A fitted model's guesses for materials that may not exist:

formula	symmetry	system	method	remark	ionization potential (IP) [eV]
Nd2S3 (neodymium(III) sulfide)	P-31c	(10-10) slab, from the bulk band edges	ML-HSE06	4f levels left out	5.34
(010) Y2ScCrS6 surface	P2_1/c	from the bulk band edges	ML-r²SCAN	-	6.14